ML-r2SCAN predicts that Nb2Pt9Cu (space group P4/mmm) has a N(EF) including spin-orbit coupling of 0.447 per eV per atom. ML-r2SCAN gives SrLaMn4Sn2Ir2 (space group Imm2) a N(EF) including spin-orbit coupling of 0.536 per eV per atom.